{"compound": "Ni2GeTe2", "space_group": "P6_3/mmc", "system": "Ni_i migration, path: the easiest", "method": "ML-r²SCAN+rVV10 on a learned potential's paths", "migration barrier [eV]": 1.11}
{"compound": "Ba3Ac2Cr2Ti3S15", "space_group": "Cmmm", "method": "ML-r²SCAN+U", "mean electron mass [electron masses]": 1.04}
{"compound": "SrAg(SeO3)2", "space_group": "C2/c", "method": "ML-r²SCAN", "predicted band gap [eV]": 0.86}
{"compound": "β-Al0.5In0.25Ga1.25O3/β-AlGaO3 interface, (−201) orientation, at the in-plane lattice constant of β-Al0.25Ga1.75O3", "method": "an ML model of a dielectric-dependent hybrid + spin-orbit coupling", "remark": "this method failed a lab check", "electron barrier from the first layer into the second [eV]": 0.58}
{"compound": "CoCaNaF6", "space_group": "P321", "method": "ML-r²SCAN+U", "hole mass [m_e]": 42}
{"compound": "CaGeSeO6", "space_group": "P-31c", "system": "nitrogen-for-selenium substitution (N_Se), at the defect's most favorable μ limit", "method": "ML-r²SCAN with HSE06 band edges", "remark": "further charges may be stable", "formation energy with Fermi level in mid gap [eV]": 5.62}
{"compound": "CaNaB2O6", "space_group": "R-3", "system": "neutral vacant oxygen site (Va_O), O-rich limit", "method": "ML-r²SCAN", "defect formation energy [eV]": -0.01}
{"compound": "GaAs1−xPx (x = 0.5625)/germanium interface, (110) orientation, at the in-plane lattice constant of AlP0.875Sb0.125", "method": "ML-HSE06 + spin-orbit coupling", "remark": "this method failed a lab check", "electron barrier from the first layer into the second [eV]": -0.41}
{"compound": "CuPd(110)/magnesium aluminate (001)", "method": "ML-r²SCAN+rVV10", "remark": "this method failed a lab check", "work of separation [J/m²]": 0.95}
{"compound": "SnRh3Sr3", "space_group": "Cmcm", "system": "(010) surface plane", "method": "an ML model of the study of adsorption in HSE06+D4 (starting from r²SCAN's structures)", "adsorption energy of CO by HSE06+D4 [eV]": -2.59}
{"compound": "SnScNaO4", "space_group": "P2_1/c", "method": "ML-r²SCAN", "hole mass [m_e]": 3.6}
{"compound": "β-AlInxGa1−xO3 (x = 0.5)/β-(InxGa1−x)2O3 (x = 0.125) interface, (−201) orientation, at the in-plane lattice constant of β-In0.25Ga1.75O3", "method": "an ML model of a dielectric-dependent hybrid + spin-orbit coupling", "remark": "this method failed a lab check", "electron barrier from the first layer into the second [eV]": -0.38}